Compound	Space group	Functional	R at λ = 550 nm [%]
HoRhCo	Pnma	ML-r2SCAN meta-GGA	56.7